Fe7O9F3 (R3, no. 146); ML-r2SCAN+U shifted to the HSE06 gap; Abbe coefficient 11.1
K3ReO2(SeN)4 (P-1, no. 2); ML-r2SCAN shifted to the HSE06 gap; Abbe coefficient 5.98
Tl3ZnNi2Cl9 (C2/m); ML-r2SCAN+U+rVV10 shifted to the HSE06 gap; Abbe coefficient 23.4
TlTm2IO8 (Cmmm); ML-r2SCAN shifted to the HSE06 gap; Abbe coefficient 29.6
Fr2LiInCl6 (Fm-3m, no. 225); ML-r2SCAN+rVV10 shifted to the HSE06 gap; Abbe coefficient 38.7
Na2SrMn(PO4)2 (P-3m1); ML-r2SCAN+U shifted to the HSE06 gap; Abbe coefficient 65
Na3BeCr2AsPbO12 (Pccm, no. 49); ML-r2SCAN shifted to the HSE06 gap + SOC; Abbe coefficient 18.4
LiC4N3 (P-1); ML-r2SCAN shifted to the HSE06 gap; Abbe coefficient 27.2
CsLiPrCl4F3 (P-1); ML-r2SCAN+rVV10 shifted to the HSE06 gap; Abbe coefficient 27.8
Sr2BaMn(PO4)2 (P-3m1, no. 164); ML-r2SCAN+U shifted to the HSE06 gap; Abbe coefficient 58.2
AlTaO4 (P2/c, no. 13); ML-r2SCAN shifted to the HSE06 gap; Abbe coefficient 41.9
La(HCO2)3 (R3m, no. 160); ML-r2SCAN shifted to the HSE06 gap; Abbe coefficient 54.7